# Approximate values from a learned model for possibly hypothetical materials (not first-principles results)

We ran ML-r2SCAN on LaBaO$_{2}$ [C2/m] and found that its cohesive energy with SOC is 5.82 eV/atom.

When BiSn$_{2}$ZrCa$_{4}$As$_{10}$ [R-3m] is calculated with ML-r2SCAN+rVV10, the cohesive energy with SOC is 3.75 eV/atom.

We ran ML-r2SCAN on Rh$_{4}$Zn$_{2}$BeTi [C2/c] and found that its cohesive energy with SOC is 4.71 eV/atom.

We ran ML-r2SCAN on Au$_{3}$PdAg$_{9}$Sr$_{3}$F$_{45}$ [Pmm2] and found that its cohesive energy with SOC is 3.18 eV/atom.

We ran ML-r2SCAN+rVV10 on TiO$_{4}$C [Fdd2] and found that its cohesive energy with SOC is 6.26 eV/atom.

When Fe5Co2Ni [I4/mmm] is calculated with ML-r2SCAN, the cohesive energy with SOC is 4.72 eV/atom.

We ran ML-r2SCAN on Rh$_{4}$La$_{2}$SbAs$_{3}$ [P-4m2] and found that its cohesive energy with SOC is 4.97 eV/atom.

We ran ML-r2SCAN on AuCo$_{4}$Ni$_{4}$ [I4/mmm] and found that its cohesive energy with SOC is 4.43 eV/atom.

We ran ML-r2SCAN on TiCaGe$_{3}$ [P6$_{3}$/mmc] and found that its cohesive energy with SOC is 4.12 eV/atom.

We ran ML-r2SCAN on IrRh$_{2}$Mg$_{3}$Ge$_{3}$ [P-62m] and found that its cohesive energy with SOC is 4.21 eV/atom.

When Ag6AuPd4 [Cm] is calculated with ML-r2SCAN, the cohesive energy with SOC is 3.45 eV/atom.

When Fe$_{3}$Mg$_{5}$Hf$_{6}$La$_{6}$ [P4/mmm] is calculated with ML-r2SCAN, the cohesive energy with SOC is 4.04 eV/atom.